| compound | method | remark | unrelaxed work of separation [J/m²] |
|---|---|---|---|
| HfTi–a-SiO2 interface | ML-r2SCAN meta-GGA | a learned potential made the glass | 3.51 |